Estimated by a model fitted to DFT

NbSb2(20-1) [C2/m] grown on Ta2C(01-11) [P-3m1]
functional: ML-r2SCAN+rVV10
work of separation: 2.5 J/m^2

CuPd(110) on Ca-ended CaZrO3(010) (orthorhombic perovskite structure)
functional: ML-r2SCAN+rVV10
remark: this method failed a lab check: a work of adhesion's change between two substrates
work of separation: 1.18 J/m^2

Fm-3m ThN(111) on P3121 AlPO4(0001)
functional: ML-r2SCAN+rVV10
remark: this method failed a lab check: work of separation
work of separation: 2.5 J/m^2

Co2FeAl(100) [Fm-3m] grown on Ba2MgWO6(100) [Fm-3m]
functional: ML-r2SCAN+rVV10
remark: this method failed a lab check: work of separation
work of separation: 3.26 J/m^2

TiRe(100) [Pm-3m] grown on PbClF(001) [P4/nmm]
functional: ML-r2SCAN+rVV10
remark: this method failed a lab check: work of separation
work of separation: 1.17 J/m^2

CoB(210) [Pnma] grown on Bi2OS2(001) [P4/nmm]
functional: ML-r2SCAN+rVV10
remark: this method failed a lab check: work of separation
work of separation: 1.21 J/m^2

Fm-3m GeTe(100) on P4/nmm BaHfN2(001)
functional: ML-r2SCAN+rVV10
work of separation: 0.71 J/m^2

Zr(0001) on ThO2(111)
functional: ML-r2SCAN+rVV10
remark: this method failed a lab check: a work of adhesion's change between two substrates
work of separation: 1.66 J/m^2

P21/m Pt6Si5(001) on R-3m RbDyO2(0001)
functional: ML-r2SCAN+rVV10
remark: this method failed a lab check: work of separation
work of separation: 0.7 J/m^2

MgB7(011) [Imma] grown on RuSb2(010) [Pnnm]
functional: ML-r2SCAN+rVV10
work of separation: 1.95 J/m^2

ZrTe3(001) [P2_1/m] grown on Ti3Se4(10-10) [P6_3/m]
functional: ML-r2SCAN+rVV10
work of separation: 0.96 J/m^2

LuIr2(111) [Fd-3m] grown on LaPt2(111) [Fd-3m]
functional: ML-r2SCAN+rVV10
work of separation: 4.65 J/m^2